# Machine-learning estimates for materials that may not exist (not simulated directly)

[ML-r2SCAN] Ba₄AuN (barium gold nitride) in Cmcm, No. 63, (010) surface: electron work function = 2.51 eV
[an ML model of a learned potential] amorphous Si₀.₅₄Al₀.₄₆O₁.₅₂N₀.₁₇: mass density = 2.57 g/cm3
[ML-r2SCAN+rVV10] AuBr bilayer (remark: this method failed a lab check): work of separation = 0.255 J m⁻²
[ML-r2SCAN+rVV10] film of Na(110) on anti-CdI2-type Nb₂C(011̄2) (remark: this method failed a lab check): work of separation = 1.26 J m⁻²
[ML-r2SCAN] KLa4Cu3Sn5Se7 in R3m: estimated electronic band gap = 0.00 eV
[ML-r2SCAN] SiO₂/HfO₂ (amorphous, oxide dipole layer with Tl/Lu = 75/25) (remark: a learned potential made the glass; this method failed a lab check; the HfO2 is largely crystalline): threshold-voltage change (ΔVTH) = -0.972 V
[ML-PBEsol] Rh2Ru in R-3m: estimated electronic band gap = 0.00 eV
[ML-r2SCAN+U and HSE06] LaYGa₂O₆ (lanthanum yttrium gallium oxide) in Ibca, No. 73: ε_inf = 3.79
[ML-r2SCAN+rVV10] amorphous SiO₂–K₂O (94.2 mol% SiO₂, 5.8 mol% K₂O) (remark: a learned potential made the glass): mass density = 2.23 g/cm3
[ML-r2SCAN with HSE06 band edges] ordered Si₀.₅Ge₀.₅ in F4̄3m, No. 216, hydrogen at an interstitial site (remark: further charges may be stable): ε(1+/0) − Ev = 0.53 eV
[ML-r2SCAN with hybrid band edges] amorphous Sc0.6Zr0.4O1.7 on 4H-SiC (remark: a learned potential made the glass; this method failed a lab check): conduction band offset (Sc₀.₆Zr₀.₄O₁.₇ relative to 4H-SiC) = 0.46 eV
[ML-r2SCAN] intermetallic LaAu₂ in P6/mmm, No. 191: G = 18.0 GPa
[ML-DD-RSH-CAM] LiAgV₂Te₃ (lithium silver vanadium telluride) in P6₃mc, No. 186, hydrogen at an interstitial site (remark: further charges may be stable): ε(0/1-) − Ev = 0.82 eV
[ML-r2SCAN] Bi₂Ge₄O₁₁ in P4₂/m, No. 84: mh* = 4.4 m_e
[ML-r2SCAN+rVV10] GaSbSi₂Se₆ in R3, No. 146, neutral missing antimony atom, under antimony-rich conditions: defect formation enthalpy ΔHf = 1.67 eV
[ML-HSE06 + SOC] Si₀.₅₃₁₂₅Ge₀.₄₆₈₇₅/ZnSe₀.₇₅Te₀.₂₅, strained to In₀.₇₅Ga₀.₂₅P (110) (remark: this method failed a lab check): conduction band offset (ZnSe₀.₇₅Te₀.₂₅ relative to Si₀.₅₃₁₂₅Ge₀.₄₆₈₇₅) = 0.35 eV